# Machine-learning estimates (not calculations)

Q: What does ML-r²SCAN give for SiHfN₂ (C2/m)?
A: The energy of formation is -1.3 eV/atom.

Task: estimate the ML-r²SCAN result for Ba2LaHg2Zn (P4/mmm).
Answer: phonon-limited resistivity at 300 K 73 μΩ cm

Task: estimate the ML-r²SCAN+rVV10 result for AgMg(110) on Ti-terminated Ti₃SiC₂(0001) (remark: this method failed a lab check).
Answer: work of separation 3.1 J/m²

Task: estimate the ML-r²SCAN+U result for Ga₄Mn₂O₉ (C2/c).
Answer: bulk modulus 192 GPa

Task: estimate the ML-r²SCAN result for ZnBeSc(AsO4)F4 (I-4m2).
Answer: predicted band gap 4.7 eV

Task: estimate the ML-r²SCAN result for YCs₂Sb₅Se₁₀ (P2₁/c) (calculated at 300 K).
Answer: isotopically pure lattice thermal conductivity 0.5 W/(m K)

Q: What does ML-r²SCAN+rVV10 with HSE06 band edges give for Al₃Sc(111) on MgWO₄(1̄11)?
A: The electron barrier is 0.5 eV.

Task: estimate the ML-r²SCAN+rVV10 result for BaLiN (P4/nmm).
Answer: energy of formation -0.6 eV/atom

Task: estimate the ML-r²SCAN result for MoCdBa₂N₄ (Pmmn).
Answer: hole mass 1.5 m_e

Q: What does ML-r²SCAN+rVV10 with HSE06 band edges give for R-3c Ga2O3(0001) on P42/mnm TiO2(100)?
A: The valence offset (film less substrate) is 0.9 eV.

Q: What does ML-r²SCAN give for Ba₃Sb₂Se₆ (R3)?
A: The energy of formation is -1.4 eV/atom.

Task: estimate the ML-r²SCAN with HSE06 band edges result for NbB in contact with diamond(110) (remark: this method failed a lab check).
Answer: electron barrier 4.3 eV

Task: estimate the ML-r²SCAN+rVV10 result for R-3m LaSb5O12(10-14) on P6222 CrSi2(10-10) (remark: this method failed a lab check).
Answer: work of separation 2.8 J/m²

Q: What does ML-r²SCAN give for Ca₃Si₂W₂O₁₃ (Cmcm) (remark: without LO-TO splitting)?
A: The top optical phonon is 1063 cm-1.

Q: What does ML-r²SCAN give for a-AlHfOxNy (Al:Hf = 51:49, O:N = 54:46) (remark: a learned potential made the glass)?
A: The static dielectric constant is 17.

Task: estimate the ML-r²SCAN+U result for ZrMnCa₂O₆ (C2/m).
Answer: bulk modulus 181 GPa

Q: What does ML-DD-RSH-CAM give for Li_Mg in magnesium titanium trioxide (R3c) (remark: further charges may be stable)?
A: The transition level above valence band (0/-1) is 1.8 eV.

Q: What does ML-HSE06 give for Nd on Si's site in NdSbSiO6 (P312) (remark: further charges may be stable; 4f levels left out)?
A: The transition level above valence band (0/-1) is 1.2 eV.

Q: What does ML-r²SCAN+rVV10 with HSE06 band edges give for Mo(110) on YPO₄(100)?
A: The electron barrier is 3.3 eV.

Task: estimate the ML-r²SCAN result for Al₂MoHf₅ (R3̄m).
Answer: plasma frequency 2.8 eV

Q: What does ML-r²SCAN+rVV10 give for a-Sn₀.₆₅Ga₀.₂₂Si₀.₀₈Ba₀.₀₅O₁.₈₄ (remark: a learned potential made the glass)?
A: The Young's modulus is 114 GPa.

Q: What does ML-r²SCAN give for AlRh₅Ta₄ (P2/m)?
A: The energy of formation is -0.6 eV/atom.

Q: What does ML-r²SCAN+rVV10 give for Sr(111) on SrMoO₄(112) (remark: this method failed a lab check)?
A: The work of separation is 1.2 J/m².

Q: What does ML-r²SCAN+rVV10 give for AuCs₄Cl₃ (Cmmm)?
A: The mean electron mass is 0.8 m_e.